Output of a DFT surrogate for real and hypothetical materials:

ML-r2SCAN run on Mo4Rh8Al3Si (R-3m) finished: C12 = 170 GPa